crystal & space group & system & functional & remark & result \\
\hline
Os(0001) on a Ta$_{2}$C(01$\bar{1}$2) substrate & - & - & ML-r2SCAN+rVV10 & this method failed a lab check & interface separation energy 4.48 J/m^2 \\
PdPbO$_{4}$ & C2/m & native O interstitial ($\mathrm{O_{i}}$) & ML-HSE06 & further charges may be stable & trap level E$_{t}$ − E$_{v}$ (1+/0) 1.05 eV \\
Sb$_{2}$Te(0001) [P$\bar{3}$m1] on top of PbZrO$_{3}$(011) [Pbam] & - & - & ML-r2SCAN+rVV10 with HSE06 band edges & this method failed a lab check & electron barrier height 1.36 eV \\
largely disordered ZrMo on an amorphous HfO$_{2}$ substrate & - & - & ML-r2SCAN & a learned potential made the glass; this method failed a lab check & metal gate effective work function 3.61 eV \\